Estimates, from a fitted model

Columns: ML-estimated lattice constant c [Å]; ML-estimated melting point [K]; ML-estimated polycrystalline shear modulus [GPa]; ML-estimated bulk modulus B [gigapascals]; ML-estimated Debye temperature [kelvin]
tetragonal vanadium molybdenum rhodium silicide V₂.₆₅Mo₀.₀₁Rh₅Si₂ (P4/mbm, #127) 4.53, 1800, 100, 230, 410
rhombohedral lanthanum scandium nickel sulfide LaSc₀.₁Ni₀.₉S₃ (R3̄c, #167) 12.8, 1500, 35, 79, 317
tetragonal strontium barium titanium oxide Sr₀.₉₄Ba₀.₀₆TiO₃ (P4mm, #99) 5.8, 2100, 100, 160, 496
hexagonal RbCdCS₃F (P6̄c2, #188) 10.0, 830, 11, 22, 199
tetragonal MgTiSb₂Pd₂ (I4̄2d, #122) 9.7, 1300, 42, 100, 280
P6/mmm AgCo6Pd6 5.1, 1500, 64, 170, 342
tetragonal manganese cobalt silicide Mn₄Co₄Si₇ (I4/mmm, #139) 7.3, 1500, 120, 190, 628
trigonal Ba₅SnFe₁₄HO₂₈ (P3̄m1, #164) 9.2, 1600, 38, 90, 377